Task: estimate the ML-HSE06 with spin–orbit coupling result for the CdTe/Hg0.5Mg0.5S0.125Se0.125Te0.75 interface, pseudomorphic on CdTe(001) (remark: this method failed a lab check).
Answer: VBO (first layer − the second layer) 0.09 eV

Q: What does ML-HSE06 with spin–orbit coupling give for Zn0.875Mg0.125Se0.9375Te0.0625/AlAs on GaAs(001) (remark: this method failed a lab check)?
A: The VBO (first layer − the second layer) is -0.39 eV.

Task: estimate the ML-HSE06 with spin–orbit coupling result for AlAs0.3125Sb0.6875/Al0.625Ga0.375As0.5625P0.4375 on GaAs(110) (remark: this method failed a lab check).
Answer: VBO (first layer − the second layer) 1.00 eV

Task: estimate the ML-HSE06 with spin–orbit coupling result for the InxGa1−xSb (x = 0.5)/AlAs1−xSbx (x = 0.3125) interface, pseudomorphic on InAs(001) (remark: this method failed a lab check).
Answer: VBO (first layer − the second layer) 0.80 eV

Q: What does ML-HSE06 with spin–orbit coupling give for the AlAs1−xSbx (x = 0.5)/In0.6875Ga0.3125P0.5Sb0.5 interface, pseudomorphic on In0.25Al0.75As(001) (remark: this method failed a lab check)?
A: The VBO (first layer − the second layer) is -0.47 eV.

Q: What does ML-HSE06 with spin–orbit coupling give for In0.375Ga0.625As0.3125P0.6875/Al0.75Ga0.25As0.125P0.875 on AlAs0.0625P0.9375(001) (remark: this method failed a lab check)?
A: The VBO (first layer − the second layer) is 0.75 eV.

Task: estimate the ML-HSE06 with spin–orbit coupling result for the In0.125Al0.875As0.75P0.25/InxAl1−xAs (x = 0.4375) interface, pseudomorphic on InAs0.6875P0.3125(110) (remark: this method failed a lab check).
Answer: VBO (first layer − the second layer) -0.09 eV

Q: What does ML-HSE06 with spin–orbit coupling give for Si/Si0.46875Ge0.40625Sn0.125 on Si0.5Ge0.5(001) (remark: this method failed a lab check)?
A: The VBO (first layer − the second layer) is -0.60 eV.

Task: estimate the ML-HSE06 with spin–orbit coupling result for In0.6875Al0.3125As0.8125P0.1875/Hg0.3125Zn0.6875Se0.6875Te0.3125 on InP(001) (remark: this method failed a lab check).
Answer: VBO (first layer − the second layer) 0.01 eV

Task: estimate the ML-HSE06 with spin–orbit coupling result for the GaAs/AlxGa1−xAs (x = 0.25) interface, pseudomorphic on Si0.25Ge0.75(001) (remark: this method failed a lab check).
Answer: VBO (first layer − the second layer) 0.15 eV

Task: estimate the ML-HSE06 with spin–orbit coupling result for the InxGa1−xAs (x = 0.5625)/Al0.375Ga0.625As0.5625Sb0.4375 interface, pseudomorphic on InP(110) (remark: this method failed a lab check).
Answer: VBO (first layer − the second layer) -0.18 eV

Task: estimate the ML-HSE06 with spin–orbit coupling result for the Ge/Si0.15625Ge0.8125Sn0.03125 interface, pseudomorphic on GaAs(001) (remark: this method failed a lab check).
Answer: VBO (first layer − the second layer) 0.07 eV

Task: estimate the ML-HSE06 with spin–orbit coupling result for the InxGa1−xAs (x = 0.3125)/InxAl1−xAs (x = 0.625) interface, pseudomorphic on In0.82Al0.18As(001) (remark: this method failed a lab check).
Answer: VBO (first layer − the second layer) 0.32 eV

Task: estimate the ML-HSE06 with spin–orbit coupling result for the GaAs/Si0.28125Ge0.65625Sn0.0625 interface, pseudomorphic on Si0.03125Ge0.96875(110) (remark: this method failed a lab check).
Answer: VBO (first layer − the second layer) -0.46 eV

Task: estimate the ML-HSE06 with spin–orbit coupling result for InAs/Al0.625Ga0.375As0.8125P0.1875 on GaAs(001) (remark: this method failed a lab check).
Answer: VBO (first layer − the second layer) 0.73 eV

Task: estimate the ML-HSE06 with spin–orbit coupling result for the In0.25Ga0.75As0.0625P0.9375/Al0.125Ga0.875As0.1875Sb0.8125 interface, pseudomorphic on GaAs(110) (remark: this method failed a lab check).
Answer: VBO (first layer − the second layer) -1.31 eV

Q: What does ML-HSE06 with spin–orbit coupling give for the AlSb/InxAl1−xAs (x = 0.8125) interface, pseudomorphic on InP(001) (remark: this method failed a lab check)?
A: The VBO (first layer − the second layer) is 0.49 eV.

Task: estimate the ML-HSE06 with spin–orbit coupling result for the InxGa1−xAs (x = 0.125)/InxGa1−xP (x = 0.5625) interface, pseudomorphic on AlP(001) (remark: this method failed a lab check).
Answer: VBO (first layer − the second layer) 0.54 eV

Q: What does ML-HSE06 with spin–orbit coupling give for the Si1−xGex (x = 0.03125)/Au1−xGex (x = 0.25) interface, pseudomorphic on GaAs(001) (remark: this method failed a lab check)?
A: The VBO (first layer − the second layer) is -0.15 eV.

Q: What does ML-HSE06 with spin–orbit coupling give for In0.625Al0.1875Ga0.1875As/In0.3125Ga0.6875As0.25Sb0.75 on InP(001) (remark: this method failed a lab check)?
A: The VBO (first layer − the second layer) is -0.84 eV.

Q: What does ML-HSE06 with spin–orbit coupling give for the In0.25Ga0.75As0.1875P0.8125/Al0.25Ga0.75As0.75Sb0.25 interface, pseudomorphic on GaAs(001) (remark: this method failed a lab check)?
A: The VBO (first layer − the second layer) is -0.58 eV.

Task: estimate the ML-HSE06 with spin–orbit coupling result for Zn0.625Cd0.375Te/Al0.0625Ga0.9375P0.125Sb0.875 on InP(001) (remark: this method failed a lab check).
Answer: VBO (first layer − the second layer) -0.53 eV

Task: estimate the ML-HSE06 with spin–orbit coupling result for the Al0.875Ga0.125As0.8125P0.1875/Si1−xGex (x = 0.15625) interface, pseudomorphic on GaAs(110) (remark: this method failed a lab check).
Answer: VBO (first layer − the second layer) -0.59 eV

Task: estimate the ML-HSE06 with spin–orbit coupling result for Mg0.25Zn0.75O/Cd0.0625Zn0.9375O on GaN(10−10) (remark: this method failed a lab check).
Answer: VBO (first layer − the second layer) -0.26 eV

Task: estimate the ML-HSE06 with spin–orbit coupling result for the GaAs/InxAl1−xAs (x = 0.5625) interface, pseudomorphic on GaSb(110) (remark: this method failed a lab check).
Answer: VBO (first layer − the second layer) 0.39 eV

Q: What does ML-HSE06 with spin–orbit coupling give for the AlxGa1−xAs (x = 0.875)/Al0.4375Ga0.5625As0.5625P0.4375 interface, pseudomorphic on GaAs(110) (remark: this method failed a lab check)?
A: The VBO (first layer − the second layer) is -0.10 eV.

Task: estimate the ML-HSE06 with spin–orbit coupling result for the InxAl1−xAs (x = 0.625)/Zn0.3125Mg0.6875S0.875Se0.125 interface, pseudomorphic on InP(110) (remark: this method failed a lab check).
Answer: VBO (first layer − the second layer) 1.66 eV

Task: estimate the ML-HSE06 with spin–orbit coupling result for Al0.875Ga0.125As0.9375Sb0.0625/In0.5Al0.5As0.375P0.625 on Al0.9375Ga0.0625As(001) (remark: this method failed a lab check).
Answer: VBO (first layer − the second layer) 0.16 eV

Q: What does ML-HSE06 with spin–orbit coupling give for GaAs0.5625P0.4375/Al0.75Ga0.25P on InP(110) (remark: this method failed a lab check)?
A: The VBO (first layer − the second layer) is 0.56 eV.

Q: What does ML-HSE06 with spin–orbit coupling give for the Zn0.125Mg0.875S0.875Se0.125/InxGa1−xAs (x = 0.5) interface, pseudomorphic on Ge(001) (remark: this method failed a lab check)?
A: The VBO (first layer − the second layer) is -2.30 eV.

Q: What does ML-HSE06 with spin–orbit coupling give for the GaP/InxGa1−xAs (x = 0.875) interface, pseudomorphic on Al0.25Ga0.75As(001) (remark: this method failed a lab check)?
A: The VBO (first layer − the second layer) is -0.58 eV.

Task: estimate the ML-HSE06 with spin–orbit coupling result for the GaAs/Hg0.125Mg0.875S0.6875Te0.3125 interface, pseudomorphic on InP(110) (remark: this method failed a lab check).
Answer: VBO (first layer − the second layer) 1.10 eV